Mn4Ag3Mg (Pmm2, No. 25) by ML-r2SCAN -> bandwidth of hyperbolic dispersion 0.000 eV
CsNi(SeSiAs)3 (P21/c, No. 14) by ML-r2SCAN -> energy separation to the next conduction band of the same spin 0.04 eV